Machine-learning estimates, not calculations

3C-SiC, S substitutional on Si complexed with an O substitutional on Si (S_Si–O_Si) by estimated HSE06 (remark: shallow levels aren't counted) => trap level Et − Ev (+/0) 1.95 eV
HfO2 (space group Pca21), Te on O's site next to W on Hf's site by ML-estimated HSE06 => E_bind (energy cost of separating the pair) for Fermi level at the host's own trapped hole's level -1.63 eV
alpha-Al2O3 (space group R-3c), Ga on Al's site next to Li on Al's site by ML-HSE06 => E_bind (energy cost of separating the pair) for (Ga_Al–Li_Al) (q = +2) from Ga_Al (q = 0) + Li_Al (q = +2) -0.04 eV